| Formula | Space group | Theory | Remark | Highest zone-center phonon frequency [cm⁻¹] |
|---|---|---|---|---|
| Sr₃Si₆O₇(GeN₂)₂N₄ | No. 1 | ML-PBE0 | without LO-TO splitting | 1108 |
| CuY₂GaS₄ | No. 8 | ML-r²SCAN | without LO-TO splitting | 341 |
| MgMn₂As₂ | No. 164 | ML-r²SCAN | without LO-TO splitting | 249 |
| Zn₃NiTiO₆ | No. 167 | ML-r²SCAN+U | without LO-TO splitting | 687 |
| La₂Mg₃N₄ | No. 166 | ML-r²SCAN | without LO-TO splitting | 589 |
| La4Ni2Au | I4mm | ML-r²SCAN | without LO-TO splitting | 139 |
| TlFe(CO₃)₂ | No. 148 | ML-r²SCAN+U | without LO-TO splitting | 1431 |
| Ni₄Pd₆S₅ | No. 10 | ML-r²SCAN | without LO-TO splitting | 411 |
| MgAl2SiN4 | I-4 | ML-r²SCAN | without LO-TO splitting | 836 |
| Ba₃ZnO₄ | No. 123 | ML-r²SCAN | without LO-TO splitting | 532 |
| Ag₆TaVSe₈ | No. 115 | ML-r²SCAN+rVV10 | without LO-TO splitting | 304 |
| LaMg | No. 221 | ML-r²SCAN | without LO-TO splitting | 189 |